Estimated by a model fitted to DFT

Formula & Space group & System & Functional & Result \\
\hline
β-Ga2O3 & - & single Y atom replacing Ga and the Ni_i defect side by side & ML-HSE06 & binding energy of the pair in charge state 0 0.16 eV \\
low quartz (SiO2) & - & Zn at a site normally held by Si paired with the O_i defect at nearest-neighbour distance & surrogate HSE06 & energy gain upon Zn_Si(0) + O_i(+1) → Zn_Si–O_i(+1) 2.3 eV \\
beta-Si3N4 & - & one Br atom in place of a host N atom as a nearest neighbour of one Sn atom in place of a host Si atom & estimated HSE06 & binding energy (positive if they attract) (Br_N(0) + Sn_Si(-2) → Br_N–Sn_Si(-2)) 1.18 eV \\
α-Al2O3 & - & first-neighbour pair formed by Ta at a site normally held by Al and an interstitial C atom & estimated HSE06 & binding energy (positive if they attract) (Ta_Al(+1) + C_i(-2) → Ta_Al–C_i(-1)) 2.92 eV \\
cubic Y2O3 & Ia-3 & Cl_O-O_i complex & ML-predicted HSE06 & binding energy (positive if they attract) (Cl_O(0) + O_i(-2) → Cl_O–O_i(-2)) 0.56 eV \\
monoclinic ZrO2 & P21/c & Fe in place of one Zr atom next to I at an O site & surrogate HSE06 & binding energy (positive if they attract) (Fermi level at mid-gap) 1.16 eV \\
monoclinic HfO2 & - & 1NN complex of Se substituting for O with substitutional Mo on the Hf site & ML-predicted HSE06 & binding energy (positive if they attract) (between neutral defects) 0.6 eV \\
diamond (C) & - & S in place of one C atom beside Bi in place of one C atom & estimated HSE06 & energy lowering upon pairing, Bi_C(+1) + S_C(+2) → Bi_C–S_C(+3) -2.74 eV \\
2H-WSe2 & - & nearest-neighbor pair of a Cu interstitial and a C atom occupying a Se site & ML-HSE06 & pair binding energy for a Fermi level at the conduction band's bottom 1.5 eV \\
B4 ZnO & - & Li_i interstitial beside a P_O substitution & surrogate HSE06 & binding energy in the neutral charge state 1.83 eV \\
4H-SiC & - & Be on Si's site next to interstitial Ni & estimated HSE06 & fixed-charge binding energy for Be_Si(-2) + Ni_i(0) → Be_Si–Ni_i(-2) 0.96 eV \\
cuprite Cu2O & - & C_Cu-Sc_Cu complex & ML-estimated HSE06 & complex binding energy with E_F at the valence band's top -0.66 eV \\
cubic Sc2O3 & - & Cu interstitial in the first coordination shell of a single Hf atom replacing Sc & ML-estimated HSE06 & binding energy for Hf_Sc(+1) + Cu_i(+1) → Hf_Sc–Cu_i(+2) -0.12 eV \\
silicon & - & Al in place of one Si atom next to a Ga_Si substitution & estimated HSE06 & neutral-state association energy 0.6 eV \\
zinc-blende InP & - & Zr substituting for In next to a Li atom at an interstitial site & ML-predicted HSE06 & fixed-charge binding energy (q = +2) -0.32 eV \\
HfZrO4 & Pc & complex of Ge in place of one Zr atom and substitutional P on the Zr sublattice, an ordered alloy & ML-predicted HSE06 & binding energy (positive if they attract) (Fermi level at mid-gap) 0.61 eV \\